## Ag3KO12Ta4 (R3c)
ML-DFT (r2SCAN) results
predicted VBM–CBM gap: 2.46 eV